Estimates for ideal, clean interfaces

[estimated r²SCAN+rVV10] Pd₃S(110)/ZrW₂(110) interface: work of separation = 4.88 J/m²
[estimated r²SCAN+rVV10] Pm-3m LaPd3(110) on I-4 ZnGa2Te4(100) (remark: this method failed a lab check: work of separation): work of separation = 1.66 J/m²
[estimated r²SCAN+rVV10] Ibam SiS2(110) on I41/a BaWO4(112): work of separation = 0.24 J/m²
[estimated r²SCAN+rVV10] PrMg₂(111)/Ru(0001) interface: work of separation = 3.57 J/m²
[estimated r²SCAN+rVV10] V₂O₅(001)/RuAl₂(111) interface: work of separation = 2.62 J/m²
[estimated r²SCAN+rVV10] CuInTe₂(110)/Rh₂S₃(010) interface: work of separation = 1.13 J/m²
[estimated r²SCAN+rVV10] TiTe₂(0001)/WC(11-20) interface: work of separation = 1.2 J/m²
[estimated r²SCAN+rVV10] CaZrO₃(100)/ZnAl₂O₄(110) interface: work of separation = 2.94 J/m²